# Neural-network predictions for possibly hypothetical materials (not simulated directly)

Ir₃Mn deposited on amorphous HfO₂
functional: ML-DFT (r2SCAN)
remark: a learned potential made the glass; this method failed a lab check
gate electrode EWF: 4.64 eV

largely disordered W3La on amorphous HfSiO4
functional: ML-DFT (r2SCAN)
remark: a learned potential made the glass; this method failed a lab check
gate electrode EWF: 3.73 eV

SrNi deposited on amorphous HfO₂
functional: ML-DFT (r2SCAN)
remark: a learned potential made the glass; this method failed a lab check
gate electrode EWF: 3.29 eV

Hf₃Al deposited on amorphous Al₂O₃, with 7 interfacial O atoms per nm²
functional: ML-DFT (r2SCAN)
remark: a learned potential made the glass; this method failed a lab check
gate electrode EWF: 3.53 eV